compound & symmetry & case & method & remark & result \\
\hline
a-Ga16In13S39W32 & - & - & ML-r²SCAN+rVV10 & a learned potential made the glass & Young's modulus 70 GPa \\
YCsTe2O8 & P2/c & neutral O vacancy, O-rich & ML-DFT (r2SCAN) & - & defect formation energy 1.58 eV \\
film of Tc3Ti on amorphous SiO2 & - & - & ML-DFT (r2SCAN) & a learned potential made the glass; this method failed a lab check & effective work function 4.08 eV \\
Fm-3m Al(100) on I4/mmm CaO2(001) & - & - & ML-r²SCAN+rVV10 & this method failed a lab check & work of separation 6.96 J/m² \\
Li2Y2ZrSe3S3 & C2/m & - & ML-DFT (r2SCAN) & - & bulk modulus 37.3 GPa \\
PdBiS (100) surface & P213 & - & ML-RPBE & - & adsorption energy of H by RPBE 0.16 eV \\
Hf10NbAlSb4 & I422 & pair of Nb_Sb and Sb_Nb antisite defects, charge: 0 & ML-r²SCAN+rVV10 & - & energy to exchange two nearby atoms 1.34 eV \\
CdMgSe2 & R3m & Se migration by the interstitial mechanism, path: the easiest & ML-r²SCAN+rVV10 on a learned potential's paths & - & migration barrier 0.35 eV \\
GaAlF6 & R-3 & beryllium substituting for aluminum (BeAl) & ML-hybrid DFT (HSE06) & further charges may be stable & transition level above valence band (0/-1) 1.97 eV \\
Cu2InAlTe4 & I-42m & calcium substituting for indium (CaIn), in the growth that favours it most & ML-r²SCAN+rVV10 with HSE06 band edges & further charges may be stable & formation energy with Fermi level in mid gap 0.87 eV \\
LiMg3Zn7BN8 & P3m1 & - & ML-hybrid DFT (HSE06) & - & predicted band gap 1.47 eV \\
1T-TaSe2/1L arsenene contact & - & - & ML-r²SCAN+rVV10 & - & unrelaxed work of separation 0.28 J/m² \\
largely disordered Mg3Nb on amorphous ZrO2 & - & - & ML-DFT (r2SCAN) & a learned potential made the glass; this method failed a lab check & effective work function 3.51 eV \\
AlAsSb (Sb fraction 0.625)/ZnSeTe (Te fraction 0.3125) heterojunction, pseudomorphic on Zn0.25Mg0.75S(001) & - & - & ML-HSE06 + SOC & this method failed a lab check & hole barrier from the first layer into the second 0.85 eV \\
NaLiZnO2 (103) surface & P4/nmm & - & ML-DFT (r2SCAN) & - & surface energy 0.79 J/m² \\
Cu(100)/1L WSSe (S side down) contact & - & - & ML-r²SCAN+rVV10 & - & unrelaxed work of separation 0.96 J/m² \\
amorphous Si2Ta2O9/InGaAs2 & - & - & ML-r²SCAN with hybrid band edges & a learned potential made the glass; this method failed a lab check & electron barrier 2.51 eV \\
monolayer MoTe2 on Sc(0001) & - & - & ML-r²SCAN+rVV10 with HSE06 band edges & this method failed a lab check & electron barrier 0.60 eV \\
Mg3Au4Ge4 & Immm & - & ML-DFT (r2SCAN) & - & plasma frequency 4.86 eV \\
two-layer NbSe2I2 slab & - & - & ML-r²SCAN+rVV10 & this method failed a lab check & work of separation 0.232 J/m² \\
Mo(111)/1L arsenene contact & - & - & ML-r²SCAN+rVV10 with HSE06 band edges & this method failed a lab check & electron barrier 1.10 eV \\
Cs2OsO2F4 & C2/m & - & ML-hybrid DFT (HSE06) & - & predicted band gap 3.11 eV \\
amorphous Ni38B24Si38 & - & - & ML-DFT (r2SCAN) & a learned potential made the glass & density 5.49 g/cm³ \\
Ti3Co3O (111) surface & Fd-3m & - & ML-DFT (r2SCAN) & - & adsorption energy of H by r2SCAN -1.11 eV \\
Ba3Al2Sn2O12 & Pn-3m & - & ML-DFT (r2SCAN) & - & bulk modulus 157 GPa \\
AlVO3 & Pnma & - & ML-r²SCAN+U & - & bulk modulus 238 GPa \\
AlAt2 & I-43m & - & ML-r²SCAN+rVV10 & without LO-TO splitting & top optical phonon 340 cm⁻¹ \\
Pt15OsSe16 & P21/m & - & ML-r²SCAN+rVV10 & - & shear modulus 30.5 GPa \\
AlInAs2(112) [P-4m2] [zincblende (110)]/Sr2NBr(10-14) [R-3m] junction & - & - & ML-r²SCAN+rVV10 with HSE06 band edges & - & valence offset (film less substrate) 0.35 eV \\
Sr0.5Pb0.5Ti0.25Ge0.75O3/CaSnO3 heterojunction, pseudomorphic on Ba0.5Pb0.5Sn0.5Ti0.5O3(001) & - & - & an ML model of a dielectric-dependent hybrid + SOC & this method failed a lab check & electron barrier from the first layer into the second 0.18 eV \\
HfN/InP(001) contact & - & - & ML-DFT (r2SCAN) & - & interface energy 1.08 J/m² \\
AgCdInF6 & P42nm & - & ML-hybrid DFT (HSE06) & - & predicted band gap 3.04 eV \\